However they are worded, all statements below give machine-learned estimates of the named method's results, not calculations or measurements. Some random noise has been added.

Next is aluminum(001) bonded to rhenium diboride (10-10) with 7.7 atoms/nm² of C in between (remark: not checked against measurements), where ML-predicted r²SCAN puts the relaxed work of separation (cost per unit area of detaching the film, with the impurity on the more favourable face) at about 2.59 J/m^2.
This section concerns the titanium nitride (001)/Ta-terminated Ta2AlC(0001) junction incorporating C at 9.2 atoms per nm² (remark: this method has passed no lab check, and failed one on pairs that react), whose work of separation (relaxed separated slabs minus the joined interface, per unit area, with the impurity on its preferred side) in ML-predicted r2SCAN+rVV10 is 1.9 J/m^2.
In the ML-predicted r²SCAN description of an interface between yttrium monosilicide and SiGe(110) containing a single Zn interstitial (remark: an idealized interface), the dopant segregation energy (best interface site relative to the semiconductor interior, negative if the interface is preferred) is about -1.3 eV.
For Co on Zr's site next to Hf on Zr's site in monoclinic ZrO2 (P21/c), we find the ML-predicted HSE06 Eb (isolated defects minus complex) for neutral pair from neutral constituents to be 0.3 eV.
The ML-predicted r²SCAN functional places the bulk-to-interface transfer energy (dopant energy at the best interface site minus that in the semiconductor) for interstitial F at the boundary between silicon(110) and a film of vanadium digermanide (CrSi2 type) (remark: an idealized interface) at -1.0 eV.
